Rough figures, taken from calculations and perturbed at random.

Estimated lowest energy found at a separation of 4.14 Å relative to the nearest-neighbor pair (charge state +3) for a Hf substitutional on Al complexed with a missing O atom in rhombohedral perovskite lanthanum aluminum oxide (approximate r²SCAN): about -1.04 eV.
Here the Φ_Bn shift for the sulfur interstitial at site 1 (4 Ti, 2 Ge and 1 Si neighbours) in an amorphous Ti₀.₆₂(Si,Ge)0.38 contact layer on Si₀.₅Ge₀.₅ (sample 4) is given by approximate HSE06 with spin–orbit coupling as about 0.13 eV.
Q: What is the approximate r²SCAN ΔE_seg (deepest site) for the Au host with S solute at T = 600 K? A: about -0.6 eV.
For a BaMg₂P₂(0001)/YOF(0001) junction, we find the approximate r2SCAN+rVV10 with HSE06 band edges band offset CBM(film) − CBM(substrate) to be -1.0 eV.
Approximate r2SCAN with HSE06 band edges | a WSi₂/Si(110) Schottky contact, with segregated C (remark: this method failed its lab check) | n-type barrier height | about 0.5 eV
Modelling C migration by the interstitial mechanism in BN (P63/mmc, hexagonal, charge 0, unpaired electrons: 2) with approximate r²SCAN, one finds that the migration barrier in the (0 0 1) plane is about 0.67 eV.
System: the Mg-on-Ga or Mg-on-In substitutional defect at the interface of In₀.₅Ga₀.₅As on (001) InP (1.43×10¹⁴ per cm²); functional: approximate HSE06; impurity segregation energy (interface minus bulk InP): -0.14 eV.
Density functional theory with approximate r²SCAN puts the migration barrier in the (0 0 1) plane for interstitial Pd (Pdᵢ) diffusion in tungsten(IV) sulfide (P6₃/mmc, bulk 2H, net charge 0) at 0.56 eV.
